Surrogate-model predictions

{"compound": "monoclinic ZrO2", "system": "nearest-neighbor pair of Zn on the Zr site and a S_O substitution", "method": "estimated HSE06", "remark": "shallow levels aren't counted", "transition level above valence band (+6/+4) [eV]": 0.5}
{"compound": "monoclinic HfO2", "space_group": "P21/c", "system": "Ta substituting for Hf adjacent to an interstitial C atom", "method": "surrogate HSE06", "remark": "shallow levels aren't counted", "thermodynamic -2/-3 level above the valence band [eV]": 5.41}
{"compound": "alpha-quartz SiO2", "space_group": "P3221", "system": "Ca_Si-Nb_Si pair", "method": "surrogate HSE06", "remark": "shallow levels aren't counted", "transition level for +1/0 relative to the VBM [eV]": 1.91}
{"compound": "α-Al2O3", "system": "nearest-neighbour pair of O at an interstitial site and Al substituting for O", "method": "ML-predicted HSE06", "remark": "shallow levels aren't counted", "-1/-3 level relative to the VBM [eV]": 6.08}
{"compound": "h-BN", "space_group": "P63/mmc", "system": "vacancy on the boron site beside substitutional scandium on the boron sublattice", "method": "ML-HSE06", "remark": "shallow levels aren't counted", "ε(+1/0) − E_V [eV]": 1.06}
{"compound": "β-Si3N4", "system": "single Y atom replacing Si directly beside Si on the N sublattice", "method": "ML-estimated HSE06", "remark": "shallow levels aren't counted", "thermodynamic charge transition level (+2/+1) from the valence band [eV]": 1.73}
{"compound": "2H-AlN", "system": "substitutional Ga on the Al site with a single Fe atom replacing Al as its nearest neighbour", "method": "estimated HSE06", "remark": "shallow levels aren't counted", "+1/0 level relative to the VBM [eV]": 0.44}
{"compound": "silicon", "system": "complex of one Mn atom in place of a host Si atom and one Te atom in place of a host Si atom at nearest-neighbour separation", "method": "ML-estimated HSE06", "remark": "shallow levels aren't counted", "+1/0 thermodynamic level (from VBM) [eV]": 1.13}
{"compound": "quartz-type GeO2", "system": "Se on O's site next to interstitial Ni", "method": "ML-predicted HSE06", "remark": "shallow levels aren't counted", "transition level above valence band (+2/+1) [eV]": 2.34}
{"compound": "3C-SiC", "space_group": "F-43m", "system": "complex of one Ge atom in place of a host Si atom and the Pd_C substitutional defect at nearest-neighbour separation", "method": "ML-HSE06", "remark": "shallow levels aren't counted", "energy of the +2/+1 transition above the valence band top [eV]": 0.49}
{"compound": "rock-salt MgO", "system": "nearest-neighbour configuration of the V_Mg defect and an empty Mg lattice site", "method": "ML-estimated HSE06", "remark": "shallow levels aren't counted", "position of the -3/-4 level above the VBM [eV]": 2.49}
{"compound": "HfZrO4", "space_group": "Pc", "system": "Fe on Zr's site next to interstitial H, an ordered alloy", "method": "surrogate HSE06", "remark": "shallow levels aren't counted", "transition level above valence band (0/-1) [eV]": 2.85}